At the ML-r2SCAN with HSE06 band edges level, N on the S site (N_S) in BeCd₃S₄ in P4̄3m, #215 (at the allowed chemical potentials that minimize its formation energy) (remark: further charges may be stable) shows a midgap formation energy of 2.87 eV. According to ML-r2SCAN+rVV10, melt-quenched amorphous Sb₅₇Ga₂₅Te₁₈ (remark: a learned potential made the glass) has a gravimetric density of 5.88 g/cm³.